# A fitted model's guesses for known or invented materials

hexagonal MgPtSc (P-62m, hexagonal), neutral vacant magnesium site, under magnesium-rich conditions | ML-DFT-r2SCAN | ΔM_tot 0.01 μ_B
monoclinic VSeF3 (P2_1/c, monoclinic), neutral vacant fluorine site, under fluorine-rich conditions | ML-r2SCAN+rVV10 | ΔM_tot 1.00 μ_B
orthorhombic YPdIn3 (Cmcm, orthorhombic), neutral vacant palladium site, under palladium-rich conditions | ML-DFT-r2SCAN | ΔM_tot 0.00 μ_B
WCo3 (P-6m2), neutral Co vacancy, Co-rich | ML-DFT-r2SCAN | ΔM_tot 1.42 μ_B
hexagonal TiSe (P6_3/mmc, hexagonal), neutral vacant titanium site, under titanium-rich conditions | ML-DFT-r2SCAN | ΔM_tot 1.33 μ_B
tetragonal Ta2Ni (I4/mcm, tetragonal), neutral vacant tantalum site, under tantalum-rich conditions | ML-DFT-r2SCAN | ΔM_tot 0.00 μ_B
hexagonal Ti5GaMg3 (P6_3/mcm, hexagonal), neutral vacant titanium site, under titanium-rich conditions | ML-DFT-r2SCAN | ΔM_tot 1.27 μ_B
orthorhombic TiIrC2 (Cmcm, orthorhombic), neutral vacant iridium site, under iridium-rich conditions | ML-DFT-r2SCAN | ΔM_tot 0.00 μ_B
orthorhombic CaLi2P4 (Fddd, orthorhombic), neutral vacant lithium site, under lithium-rich conditions | ML-DFT-r2SCAN | ΔM_tot 0.06 μ_B
tetragonal Co3As (I-4, tetragonal), neutral vacant cobalt site, under cobalt-rich conditions | ML-DFT-r2SCAN | ΔM_tot -1.49 μ_B
orthorhombic VSn2 (Fddd, orthorhombic), neutral vacant tin site, under tin-rich conditions | ML-DFT-r2SCAN | ΔM_tot 0.06 μ_B
orthorhombic Na2MgF4 (Pbam, orthorhombic), neutral vacant fluorine site, under fluorine-rich conditions | ML-DFT-r2SCAN | ΔM_tot 1.01 μ_B
orthorhombic Y5Si2P2 (Cmce, orthorhombic), neutral vacant phosphorus site, under phosphorus-rich conditions | ML-r2SCAN+rVV10 | ΔM_tot 0.19 μ_B
rhombohedral YOF (R-3m, rhombohedral), neutral vacant oxygen site, under oxygen-rich conditions | ML-DFT-r2SCAN | ΔM_tot -0.01 μ_B
orthorhombic TiSnS3 (Pnma, orthorhombic), neutral vacant sulfur site, under sulfur-rich conditions | ML-r2SCAN+rVV10 | ΔM_tot 0.01 μ_B
cubic Cu12P4S13 (I-43m, cubic), neutral vacant phosphorus site, under phosphorus-rich conditions | ML-DFT-r2SCAN | ΔM_tot 0.74 μ_B
tetragonal CuHf2 (I4/mcm, tetragonal), neutral vacant hafnium site, under hafnium-rich conditions | ML-DFT-r2SCAN | ΔM_tot 0.00 μ_B
tetragonal Ce2MgCu2 (P4/mbm, tetragonal), neutral vacant copper site, under copper-rich conditions | ML-DFT-r2SCAN | ΔM_tot 0.05 μ_B
Sc2Co5GeB2 (P4/mbm), neutral Ge vacancy, Ge-rich | ML-DFT-r2SCAN | ΔM_tot -0.09 μ_B
orthorhombic Mg4B2Mo2O (Pca2_1, orthorhombic), neutral vacant oxygen site, under oxygen-rich conditions | ML-DFT-r2SCAN | ΔM_tot 0.01 μ_B
hexagonal Pd5Al4 (P6_3/mcm, hexagonal), neutral vacant palladium site, under palladium-rich conditions | ML-DFT-r2SCAN | ΔM_tot 0.00 μ_B
cubic Hf7SiN8 (Fm-3m, cubic), neutral vacant hafnium site, under hafnium-rich conditions | ML-DFT-r2SCAN | ΔM_tot -0.01 μ_B
cubic TiV2O7 (Pa-3, cubic), neutral vacant vanadium site, under vanadium-rich conditions | ML-DFT-r2SCAN | ΔM_tot 1.01 μ_B
rhombohedral Fe3N (R-3c, rhombohedral), neutral vacant nitrogen site, under nitrogen-rich conditions | ML-DFT-r2SCAN | ΔM_tot 1.04 μ_B